Predictions of a model fitted to DFT for possibly hypothetical materials (not simulated directly).

Ca-terminated orthorhombic perovskite-structured CaTiO3(010)/Al3Sc(111) interface / ML-r2SCAN+rVV10 (remark: this method failed a lab check) / work of separation: 1.13 J/m2
Ta-terminated TaN(10−11) (tungsten carbide type)/Pt(001) interface / ML-r2SCAN+rVV10 (remark: this method failed a lab check) / work of separation: 5.63 J/m2
TaN-terminated TaN(0001) (ε-TaN type)/Ta(110) interface / ML-r2SCAN+rVV10 (remark: this method failed a lab check) / work of separation: 4.68 J/m2
antifluorite-structured Li2O(111)/NiAl(110) interface / ML-r2SCAN+rVV10 (remark: this method failed a lab check) / work of separation: 0.51 J/m2
Ta(110) on W-ended WC(0001) (tungsten carbide structure) / ML-r2SCAN+rVV10 (remark: this method failed a lab check) / work of separation: 5.60 J/m2
CuPd(110) on MoN(10−10) (δ-MoN structure) / ML-r2SCAN+rVV10 (remark: this method failed a lab check) / work of separation: 2.58 J/m2
Al2O3(01−12) (corundum type)/AgMg(110) interface / ML-r2SCAN+rVV10 (remark: this method failed a lab check) / work of separation: 1.25 J/m2
SiC(110) (zinc blende type)/Pt3Sn(111) interface / ML-r2SCAN+rVV10 (remark: this method failed a lab check) / work of separation: 3.19 J/m2